ML estimates for materials that may not exist:

ML-r²SCAN predicts that MoTi on amorphous Al2O3 with 7 O/nm² between them (remark: a learned potential made the glass; this method failed a lab check) has an effective work function of 4.2 eV. ML-r2SCAN with HSE06's shift gives non-crystalline Hf0.41Si0.31Al0.28O1.22N0.43 (remark: a learned potential made the glass; this method failed a lab check) an estimated Tauc gap of 4.4 eV. an ML model of a dielectric-dependent hybrid+SOC gives the BaTi0.5Hf0.5O3/LaYO3 interface, strained to BaSnO3 (001) (remark: this method failed a lab check) a hole barrier from the first layer into the second of 0.1 eV. ML-r²SCAN gives La6In3PdRu2Au3 [C2/m] a formation energy of -0.7 eV per atom. ML-r2SCAN+rVV10 predicts that the interface between Re(0001) and MoB(112) (α-MoB structure) (remark: this method failed a lab check) has a work of separation of 5.1 J/m². ML-r²SCAN predicts that MnPd6Cu5 [Cmmm] has a shear modulus of 55 GPa. ML-r2SCAN+rVV10 predicts that Pm-3m Fe4N(110) on Fm-3m PbS(110) (remark: this method failed a lab check) has a work of separation of 2.2 J/m². ML-r²SCAN predicts that non-crystalline Ga2O3-SiO2 (34.2 mol% Ga2O3, balance SiO2) (remark: a learned potential made the glass) has a formation energy of -2.6 eV/atom.